At the ML-r2SCAN level, non-crystalline 75.7ZrO2–8.1La2O3–16.2SiO2 (mol%) (remark: a learned potential made the glass) shows a static dielectric constant of 20.6. At the ML-r2SCAN level, non-crystalline Sr0.59Sn0.35Si0.06O0.564N0.564 (remark: a learned potential made the glass) shows a static dielectric constant of 15.8. According to ML-r2SCAN, amorphous Nb69K21Zr10 oxide (remark: a learned potential made the glass) has a static dielectric constant of 19.3. According to ML-r2SCAN, non-crystalline Si26H38C36 (2.361 g/cm3) (remark: a learned potential made the glass) has a static dielectric constant of 7.6. According to ML-r2SCAN, non-crystalline 58.2Al2O3–36.1BaO–5.7La2O3 (mol%) (remark: a learned potential made the glass) has a static dielectric constant of 10.8. According to ML-r2SCAN, amorphous Hf58Ba42 oxynitride with 41% N (remark: a learned potential made the glass) has a static dielectric constant of 17.2. According to ML-r2SCAN, amorphous Zr61Bi39 oxide (remark: a learned potential made the glass) has a static dielectric constant of 25.5. At the ML-r2SCAN level, amorphous Ga63Zn21Zr16 oxide (remark: a learned potential made the glass) shows a static dielectric constant of 13.5. At the ML-r2SCAN level, non-crystalline Sb26Ge30Te30Se14 (remark: a learned potential made the glass) shows a static dielectric constant of 35.1. According to ML-r2SCAN, non-crystalline Ag40Ge12Te48 (remark: a learned potential made the glass) has a static dielectric constant of 25.3. According to ML-r2SCAN, non-crystalline 31La2O3–24Nb2O5–27.9ZrO2–17.1HfO2 (mol%) (remark: a learned potential made the glass) has a static dielectric constant of 23.1. At the ML-r2SCAN level, non-crystalline 75.3SiO2–6.2La2O3–6.2Li2O–12.4CaO (mol%) (remark: a learned potential made the glass) shows a static dielectric constant of 7.37. At the ML-r2SCAN level, non-crystalline Si55N25Zr11K9 (2.835 g/cm3) (remark: a learned potential made the glass) shows a static dielectric constant of 16.1. According to ML-r2SCAN, amorphous Zr82Nb18 oxide (remark: a learned potential made the glass) has a static dielectric constant of 24.3. At the ML-r2SCAN level, non-crystalline 57HfO2–43SiO2 (mol%) (remark: a learned potential made the glass) shows a static dielectric constant of 10.5. According to ML-r2SCAN, non-crystalline La52N19Si18H11 (2.419 g/cm3) (remark: a learned potential made the glass) has a static dielectric constant of 19.5. According to ML-r2SCAN, non-crystalline Si22Sb21Te57 (remark: a learned potential made the glass) has a static dielectric constant of 18.7. At the ML-r2SCAN level, amorphous Ta68Mg32 oxide (remark: a learned potential made the glass) shows a static dielectric constant of 16.4. At the ML-r2SCAN level, non-crystalline 40.8In2O3–32.4SiO2–26.8MgO (mol%) (remark: a learned potential made the glass) shows a static dielectric constant of 12.2. According to ML-r2SCAN, non-crystalline 63ZnO–37SiO2 (mol%) (remark: a learned potential made the glass) has a static dielectric constant of 8.7. At the ML-r2SCAN level, amorphous Sn80Al16In4 oxide (remark: a learned potential made the glass) shows a static dielectric constant of 14.0. According to ML-r2SCAN, non-crystalline 24.6B2O3–38SiO2–16.2Al2O3–21.1TiO2 (mol%) (remark: a learned potential made the glass) has a static dielectric constant of 5.67. At the ML-r2SCAN level, amorphous In45Al26Si16Sn13 oxide (remark: a learned potential made the glass) shows a static dielectric constant of 11.8. According to ML-r2SCAN, non-crystalline Al0.78Si0.22O1.073N0.358 (remark: a learned potential made the glass) has a static dielectric constant of 8.4. At the ML-r2SCAN level, non-crystalline Si76C24 (2.481 g/cm3) (remark: a learned potential made the glass) shows a static dielectric constant of 17.8. At the ML-r2SCAN level, non-crystalline 72SiO2–22.2ZrO2–5.8Sc2O3 (mol%) (remark: a learned potential made the glass) shows a static dielectric constant of 7.03. At the ML-r2SCAN level, non-crystalline 69ZnO–16HfO2–15SnO2 (mol%) (remark: a learned potential made the glass) shows a static dielectric constant of 15.1. According to ML-r2SCAN, amorphous Cu oxynitride with 74% N (remark: a learned potential made the glass) has a static dielectric constant of 15.5. According to ML-r2SCAN, amorphous Mo61Y39 oxide (remark: a learned potential made the glass) has a static dielectric constant of 14.9. At the ML-r2SCAN level, non-crystalline Si0.54Al0.46O0.294N0.984 (remark: a learned potential made the glass) shows a static dielectric constant of 9.2. At the ML-r2SCAN level, non-crystalline C27H42Si24B7 (2.168 g/cm3) (remark: a learned potential made the glass) shows a static dielectric constant of 7.22. At the ML-r2SCAN level, amorphous Ta51Ge23Ti17Nb9 oxide (remark: a learned potential made the glass) shows a static dielectric constant of 16.1.